Estimates, from a fitted model

For each compound: ML-estimated band-gap energy [eV]; ML-estimated volume per atom [Å³]; ML-estimated bulk modulus [gigapascals]; ML-estimated thermal conductivity λ [W/(cm K)]
RbCeS$_{3}$ | 2.24 28.0 38.9 0.0146
Sr$_{0.98}$Eu$_{0.02}$Te | 3.51 36.8 37.4 0.0392
BaZnSeF | 2.82 22.0 52 0.0171
SrBeH$_{4}$ | 3.98 11.10 40.8 0.0459
RbYZnSe$_{3}$ | 2.52 28.4 28.6 0.0122
IrAgS$_{2}$ | 1.20 18.77 94 0.0403
Rb$_{2}$Te$_{2}$O$_{5}$ | 3.76 20.2 23.4 0.0126
Gd$_{2}$WS$_{6}$ | 1.66 21.7 65 0.0174
Cd3Sn0.5Bi2.5Se8 | 0.96 26.9 40.6 0.00473
VMg$_{2}$BiO$_{6}$ | 2.94 12.87 79 0.0219
CuBi(TeSe$_{3}$)$_{2}$ | 0.82 27.1 31.7 0.0065
KBi3S2O12 | 3.58 14.21 61 0.0133
Cs$_{2}$YAgBr$_{6}$ | 4.26 35.1 20.5 0.00364
CsSrErS$_{3}$ | 3.75 28.3 44.9 0.0174
LiGeAsO5 | 5.15 11.26 91 0.0461
Lu(AlSe$_{2}$)$_{3}$ | 2.63 25.1 38.3 0.0115
Si$_{0.95}$Pt$_{0.05}$O$_{2}$ | 5.07 13.17 41.7 0.060
Rb$_{2}$V$_{0.94}$Nb$_{0.06}$AgS$_{4}$ | 1.83 28.2 19.7 0.0079
Nd$_{9}$S$_{5.4}$Se$_{0.6}$O$_{7.5}$ | 3.68 19.17 106 0.0386
AgSnBiSe3 | 0.52 26.2 44.6 0.00375
BiI$_{0.6}$Br$_{0.4}$O | 1.83 22.9 40.7 0.0089
Na$_{2}$Be(SiSe$_{3}$)$_{2}$ | 3.08 24.5 25.5 0.0111
TbPrSeSO | 2.40 21.6 85 0.0213
TlAgPbS3 | 1.15 24.2 32.8 0.00467